Estimates, from a fitted model

Columns: ML-estimated thermal conductivity [W/m·K]; ML-estimated volume per atom [Å³]
AgBiSe₁.₃S₀.₇: 0.350 24
PrSbS₂O: 1.71 21
GdB7ClTe18: 1.63 29
AlNiAg₈Sn₃F₂₅: 0.90 14.1
RbLaZnS₃: 1.12 27
Mg₂Ge₀.₃Si₀.₇: 3.99 21
Ge₀.₉₈Sn₀.₀₂S: 1.69 21
LaI0.25Br2.75: 0.76 32
Yb₁.₉₃Si₂Sc₀.₀₇O₇ [C2/m]: 4.68 12.5
Cs3Sn3Br6Cl5: 0.382 36
Zn₀.₈Be₀.₂Se: 5.0 21
ordered Rb₁.₅Cs₀.₅O: 1.10 27
Lu₂Ge₂S₇: 1.88 23
BrCl₅: 0.97 29
Ba₀.₉₄Sn₀.₀₆S: 1.86 32
KBiTe₂: 0.78 36
CsCu₂Br₅ [I4/mcm]: 0.63 31
Cs₃Mg₃S₂F₂₁: 0.94 15.9
Y₆NiN₂: 5.1 21
Ni₂Sb₄C₂Se₄S₁₁: 1.35 23
AlTeIO3: 2.01 19.3
CrFeF₆: 3.97 12.4
BaPt₂Se₃: 1.44 26
PbS₂: 1.46 24